Machine-learning estimates, not calculations

Zn on B's site next to a vacancy of B in BN (space group F-43m) was studied in ML-HSE06, where its association energy for (Zn_B–v_B)⁻ from Zn_B⁻ + v_B⁰ (positive means attraction) equals 0.8 eV. A barium–hafnium defect pair (Ba_Hf–Hfᵢ) in monoclinic HfO₂ was studied in ML-predicted HSE06, where its association energy for neutral pair from neutral constituents (positive means attraction) equals 7.76 eV.